Estimates, from a fitted model

# ML-estimated forbidden gap [electronvolts]; ML-estimated compression modulus [GPa]
AlSb0.41P0.59 is 1.79 76
Pr4SnO7 is 3.31 110
TlEuPSe4 is 1.82 24
AlCdSe3Tl is 2.14 28
CaBe2P1.98As0.02 is 1.62 80
MgLa1.94Ho0.06GeO6 is 5.09 160
Sr3PdSb2Se8 is 0.98 41
strontium lanthanum hafnium oxide (Sr0.99La0.01HfO3) is 6.18 160